Approximate values from a learned model for known or invented materials.

formula, space group, case, functional, result
BaAl6Ni4Ge, #150, -, ML-DFT (r2SCAN), daylight transmittance of a 10 nm film 26 %
Cu(111) [Fm-3m]/HfTe3(001) [P21/m], -, -, ML-r2SCAN+rVV10, minimum interfacial distance 2.6 Å
Sr2Lu3Al2In4Pd3, #71, -, ML-DFT (r2SCAN), absorptive part ε_2 of the interband dielectric function averaged from 800 to 2500 nm 31
LaAlO3, #62, "(100) surface plane, from the bulk band edges", ML-hybrid DFT (HSE06), CBM depth below vacuum 1.4 eV